These calculated values have been blurred a little, so none is exact

* 4H-carborundum, vanadium atom occupying a Si lattice site next to a Si-on-C antisite: approximate hybrid DFT (HSE06) pair binding energy for Si_C⁺¹ + vanadium_Si⁺¹ -> (Si_C-vanadium_Si)⁺² (energy cost of separating the pair) 1.3 eV
* AlAs in F-43m, Sb migration by the vacancy mechanism, zinc-blende, on As's site, paired with a vacancy of As, charge -1: approximate hybrid DFT (HSE06) 3D migration barrier 2.5 eV